amorphous GeBaON (30.1 at.% Ge, 14.8 at.% Ba, 15.4 at.% O and 39.7 at.% N) by ML-r²SCAN+rVV10 (remark: a learned potential made the glass) => ΔE_form -1.05 eV/atom
amorphous Ni-Zr-Ta-Sb (34 at.% Zr, 15 at.% Ta and 11 at.% Sb, balance Ni) by ML-DFT-r2SCAN (remark: a learned potential made the glass) => density 9.07 g/cm3
MgGa2/diamond(111) Schottky contact by ML-r²SCAN with HSE06 band edges (remark: this method failed a lab check) => n-type SBH 4.26 eV
amorphous Se-Te-Ge (27 at.% Te and 2 at.% Ge, balance Se) by ML-r²SCAN with HSE06's shift (remark: a learned potential made the glass; this method failed a lab check) => predicted Eg (Tauc) 0.95 eV